ML-HSE06 gives SnHf6K4C4O23 (P-1) an estimated energy band gap of 4.97 eV.
ML-HSE06 gives AuMnO2 (C2/m) an estimated energy band gap of 1.03 eV.
ML-HSE06 predicts that Sn2CuLa2 (C2/m) has an estimated energy band gap of 0.00 eV.
ML-HSE06 predicts that P2O5 (phosphoric anhydride) (Ama2) has an estimated energy band gap of 7.38 eV.
ML-HSE06 predicts that GaSrAgSe3 (C222) has an estimated energy band gap of 1.45 eV.
ML-HSE06 predicts that LaBiOS2 (P4/nmm) has an estimated energy band gap of 1.21 eV.
ML-HSE06 gives Al7Y2NaC7 (P2_1/c) an estimated energy band gap of 1.15 eV.
ML-HSE06 predicts that Cu4Tl14Mn7ZrTe32 (C2/m) has an estimated energy band gap of 0.00 eV.
ML-HSE06 gives BAs3O9 (Cc) an estimated energy band gap of 5.22 eV.
ML-HSE06 predicts that ZnMgSrB2O6 (P2_1) has an estimated energy band gap of 5.60 eV.
ML-HSE06 predicts that Bi4GeS2 (R-3m) has an estimated energy band gap of 0.00 eV.
ML-HSE06 gives Sn2CaF6 (C2/c) an estimated energy band gap of 4.53 eV.
ML-HSE06 gives C10H13NO4 (P-1) an estimated energy band gap of 4.04 eV.
ML-DD-RSH-CAM with spin-orbit coupling predicts that Bi31MnO32Se16 (P4mm) has an estimated energy band gap of 1.04 eV.
ML-HSE06 gives RaVSi2O7 (I4/mmm) an estimated energy band gap of 4.16 eV.
ML-HSE06 gives Si9H14CdN3VO10 (P-1) an estimated energy band gap of 3.54 eV.
ML-QSGW predicts that In2Mg2O5 (Pnma) has an estimated energy band gap of 4.97 eV.
ML-HSE06 gives GaTa4Ge (P4/mcc) an estimated energy band gap of 0.00 eV.
ML-HSE06 gives Zr2Al3H2PdO7 (I4/m) an estimated energy band gap of 0.23 eV.
ML-HSE06 predicts that C12H8F3N3O (P-1) has an estimated energy band gap of 3.75 eV.
ML-HSE06 predicts that ScLi2RbCl6 (R-3) has an estimated energy band gap of 5.71 eV.
ML-HSE06 gives Cr2CaS4 (Imma) an estimated energy band gap of 1.86 eV.
ML-HSE06 gives Ga2Cd2Te5 (C2) an estimated energy band gap of 1.72 eV.
ML-G0W0 with spin-orbit coupling predicts that ZnBeMgGeS4 (P-4m2) has an estimated energy band gap of 1.87 eV.